Task: estimate the ML-r²SCAN result for Al3 Co7 La2 Rh2 Zn3 in P4̄2m, #111.
Answer: density of electronic states at ε_F 0.492 per eV per atom

Q: What does ML-r2SCAN, against HSE06's band edges give for aluminum on the silicon site in orthorhombic BaSiO₃?
A: The deepest defect transition level, from the nearer of the VBM and CBM is 1.66 eV.